Neural-network predictions for materials that may not exist (not simulated directly)

Calculations on the SiGe (Ge fraction 0.0625)/Zn0.5625Mg0.4375S0.125Se0.6875Te0.1875 interface, coherently strained to (001)-oriented Zn0.75Cd0.25Se with ML-HSE06 + SOC (remark: this method failed a lab check) yield a hole barrier from the first layer into the second layer of 0.91 eV.
Calculations on the GaSb/HgZnTe (Hg fraction 0.1875) interface, coherently strained to (110)-oriented AlSb with ML-HSE06 + SOC (remark: this method failed a lab check) yield a hole barrier from the first layer into the second layer of 0.63 eV.
Calculations on InAs0.9375P0.0625/In0.625Ga0.375P0.5Sb0.5 on GaSb(001) with ML-HSE06 + SOC (remark: this method failed a lab check) yield a hole barrier from the first layer into the second layer of -0.25 eV.
With ML-HSE06 + SOC, we obtain for the HgZnTe (Hg fraction 0.125)/Zn0.5625Mg0.4375Se0.3125Te0.6875 interface, coherently strained to (001)-oriented InP (remark: this method failed a lab check) a hole barrier from the first layer into the second layer of 0.62 eV.
With ML-HSE06 + SOC, we obtain for the InGaN (In fraction 0.25)/InAlN (In fraction 0.375) interface, coherently strained to (0001)-oriented GaN (remark: this method failed a lab check) a hole barrier from the first layer into the second layer of 0.21 eV.
Calculations on Si0.4375Ge0.5625/In0.75Al0.25P on Si(110) with ML-HSE06 + SOC (remark: this method failed a lab check) yield a hole barrier from the first layer into the second layer of 0.55 eV.
With ML-HSE06 + SOC, we obtain for AlSb/In0.4375Al0.5625As0.25Sb0.75 on GaSb(110) (remark: this method failed a lab check) a hole barrier from the first layer into the second layer of -0.12 eV.
With ML-HSE06 + SOC, we obtain for In0.625Al0.375As/InP on In0.498Ga0.502As(001) (remark: this method failed a lab check) a hole barrier from the first layer into the second layer of 0.29 eV.
With ML-HSE06 + SOC, we obtain for the In0.9375Ga0.0625As0.375P0.625/InP interface, coherently strained to (001)-oriented Zn0.625Cd0.375Se (remark: this method failed a lab check) a hole barrier from the first layer into the second layer of 0.26 eV.
Calculations on the ZnCdTe (Zn fraction 0.6875)/CdSe interface, coherently strained to (001)-oriented GaSb with ML-HSE06 + SOC (remark: this method failed a lab check) yield a hole barrier from the first layer into the second layer of 0.83 eV.
Calculations on the In0.625Al0.0625Ga0.3125As/In0.1875Al0.8125As0.1875Sb0.8125 interface, coherently strained to (001)-oriented InP with ML-HSE06 + SOC (remark: this method failed a lab check) yield a hole barrier from the first layer into the second layer of -0.46 eV.
With ML-HSE06 + SOC, we obtain for the GeSn (Sn fraction 0.03125)/AlGaAs (Al fraction 0.6875) interface, coherently strained to (110)-oriented GaAs (remark: this method failed a lab check) a hole barrier from the first layer into the second layer of 1.12 eV.
Calculations on In0.125Ga0.875N/Al0.5625Ga0.4375N on AlN(0001) with ML-HSE06 + SOC (remark: this method failed a lab check) yield a hole barrier from the first layer into the second layer of 0.73 eV.
Calculations on the InGaAs (In fraction 0.9375)/InGaAs (In fraction 0.6875) interface, coherently strained to (001)-oriented GaSb with ML-HSE06 + SOC (remark: this method failed a lab check) yield a hole barrier from the first layer into the second layer of -0.09 eV.
With ML-HSE06 + SOC, we obtain for the ZnSeTe (Te fraction 0.75)/InAlSb (In fraction 0.25) interface, coherently strained to (110)-oriented GaSb (remark: this method failed a lab check) a hole barrier from the first layer into the second layer of -0.73 eV.
Calculations on InAs0.3125P0.6875/Si0.5Ge0.5 on ZnS(110) with ML-HSE06 + SOC (remark: this method failed a lab check) yield a hole barrier from the first layer into the second layer of -0.11 eV.